Estimates from a network trained on simulations for real and hypothetical materials (not simulated directly)

According to ML-r²SCAN+rVV10, 2L-Hf3Te2 (remark: this method failed a lab check) has a work of separation of 0.459 J/m².
At the ML-r²SCAN level, an isolated Ti impurity in fcc Cu shows a heat of solution from its element of 0.26 eV.
According to ML-r²SCAN, Zr9InMo3Pd4 (Cmc21, orthorhombic) has a formation energy of -0.39 eV per atom.
According to ML-r²SCAN, quasi-harmonic to first order, TiVAs2 (I41/amd) has a mean linear thermal expansion at 300 K by r2SCAN of 9.9 10⁻⁶/K.
According to ML-r²SCAN, glassy Sb–Se (37 at.% Sb and 63 at.% Se) (remark: a learned potential made the glass) has a static dielectric constant of 27.9.
At the ML-r²SCAN+U level, Nb2Cr2Au4O17 (Immm, orthorhombic) shows a formation energy of -1.32 eV per atom.
At the ML-r²SCAN with HSE06 band edges level, an As_i center in CdGeAs2 (I-42d, tetragonal) (in the growth environment that most promotes this defect) (remark: further charges may be stable) shows a formation energy with Fermi level in mid gap of 2.45 eV.
According to ML-r²SCAN, a neutral O vacancy in Sc4SbO4(PO4)3 (P-4m2) (O-rich) has a formation energy of 2.47 eV.
According to ML-r²SCAN+rVV10 with HSE06 band edges, the BaAu2P4 (011)/Cu2O (110) interface has a valence offset (film less substrate) of 0.55 eV.
At the ML-r²SCAN+rVV10 level, glassy Ga0.32Sn0.27Zn0.24In0.17Ox (remark: a learned potential made the glass) shows a density of 6.08 g/cm³.
According to ML-r²SCAN, the crystalline BeSiN2–a-ZrO2 interface, with 4.5 O/nm² at the interface (remark: a learned potential made the glass; this method failed a lab check) has an effective work function of 4.16 eV.
According to an ML model of the study of a defect (r²SCAN, against HSE06's band edges, with one trapped carrier's self-interaction removed), a Rb_Pb center in antiferroelectric PbZrO3 (remark: further charges may be stable) has a defect's formation energy in mid-gap, under the growth that favours it of -0.20 eV.
According to ML-r²SCAN, HoBeSi (P-6m2) (remark: 4f levels left out) has an estimated band gap of 0.00 eV.
According to ML-r²SCAN+rVV10 with HSE06 band edges, TaC (100)/HfS3 (001) (remark: this method failed a lab check) has an electron barrier of 0.18 eV.
According to ML-r²SCAN+rVV10, 2L-Na2Pd(OH)6 (remark: this method failed a lab check) has a work of separation of 0.602 J/m².
At the ML-r²SCAN+rVV10 with HSE06 band edges level, TaO2 (110)/Cu2CdSiTe4 (103) (remark: this method failed a lab check) shows an electron barrier of 0.59 eV.